However they are worded, all statements below give machine-learned estimates of the named method's results, not calculations or measurements. Some random noise has been added.

The ML-estimated HSE06 prediction for the interstitial detachment energy (cost of moving the added interstitial far from the cluster, all species neutral) of Si containing the Pd_i defect attached to a single PV defect is 4.02 eV.
At the ML-estimated HSE06 level, the binding energy (separated minus paired, all defects neutral) for the Mo-on-Sr substitution adjacent to substitutional H on the O site in tetragonal SrTiO3 is 1.70 eV.
Note on Ru(0001) bonded to HfO2(-111) (baddeleyite structure) with 4.6 Ti atoms per square nanometre in between (remark: this method failed a lab check: a work of adhesion's change between two substrates): work of separation with ML-estimated r2SCAN+rVV10 is about 1.80 J/m2.
For Bi occupying one Si site placed at the Mo3Ge-on-Si(111) interface (remark: an idealized interface), the dopant segregation energy (best interface site relative to the semiconductor interior, negative if the interface is preferred) expected from ML-estimated r2SCAN is -0.92 eV.
